Estimated by a model fitted to DFT

SnO2 [P42/mnm], mobile interstitial Sb with charge +1, rutile by ML-predicted r2SCAN → activation energy for migration 0.81 eV
α-quartz SiO2 [P3221], Se in place of one O atom paired with an extra, interstitial Cu atom by ML-HSE06 (remark: shallow levels aren't counted) → ε(+2/+1) above the valence band maximum 1.22 eV
wurtzite GaN [P63mc], Li at a site normally held by Ga adjacent to the Si-on-N substitution by ML-predicted HSE06 → binding energy (positive if they attract) (Li_Ga(0) + Si_N(+1) → Li_Ga–Si_N(+1)) 3.93 eV
ferroelectric orthorhombic HfO2, nearest-neighbor pair of a Sc_Hf substitution and N substituting for O by ML-predicted HSE06 → association energy for N_O(-1) + Sc_Hf(-1) → N_O–Sc_Hf(-2) -0.37 eV
wurtzite AlN, substitutional W on the Al sublattice beside substitutional Ga on the Al sublattice by estimated HSE06 → binding energy for Ga_Al(0) + W_Al(+3) → Ga_Al–W_Al(+3) -0.11 eV
zinc-blende InP, complex of the In vacancy and interstitial Na by ML-predicted HSE06 → binding energy (positive if they attract) (v_In(0) + Na_i(+1) → v_In–Na_i(+1)) 0.29 eV
beta-Si3N4, nearest-neighbor pair of a Mn atom at an interstitial site and Al at a Si site by estimated HSE06 (remark: shallow levels aren't counted) → +2/+1 charge-state transition energy above the VBM 0.78 eV
In2O3 [Ia-3], mobile interstitial Bi carrying total charge +3, bixbyite by ML-r2SCAN → diffusion barrier 1.63 eV
θ-Al2O3, Mg_Al-Zn_Al complex by ML-estimated HSE06 (remark: shallow levels aren't counted) → -1/-2 thermodynamic level below the CBM 4.89 eV
β-Ga2O3 [C2/m], B on Ga's site next to interstitial Li by ML-HSE06 → binding energy when E_F lies at mid-gap 0.5 eV
quartz-type GeO2, interstitial Ba atoms in charge state +2 by estimated r2SCAN → hopping barrier for long-range diffusion 0.44 eV
SiC [F-43m], +2 state of O on interstitial sites, 3C by surrogate HSE06 → migration barrier 3.7 eV
2H-MoS2 [P63/mmc], single La atom replacing Mo immediately neighbouring W on the Mo sublattice by ML-estimated HSE06 (remark: shallow levels aren't counted) → transition level above valence band (0/-1) 0.29 eV
InGaZnO4 [P2/m], Ag atom occupying a Zn site next to Si at a Ga site, an ordered alloy by estimated HSE06 → energy released by the reaction Ag_Zn(0) + Si_Ga(+1) → Ag_Zn–Si_Ga(+1) 0.25 eV
monoclinic ZrO2, Ge on Zr's site next to P on Zr's site by ML-HSE06 (remark: shallow levels aren't counted) → +2/+1 ionization level above the VBM 0.61 eV
In0.5Ga0.5As, with In and Ga in alternate (001) planes (the real alloy is mostly random), F_As-Te_As complex by surrogate HSE06 → complex binding energy, F_As(0) + Te_As(+1) → F_As–Te_As(+1) 0.52 eV